A (1 1 2) slab of Cs3CoF5 in I4/mcm (from the bulk band edges) was studied in ML-HSE06, where its valence band maximum below the vacuum level equals 5.4 eV. Within ML-r2SCAN, the (211) surface of Zr3Ni2Si in P4/mmm is found to have a surface energy of 1.8 J/m².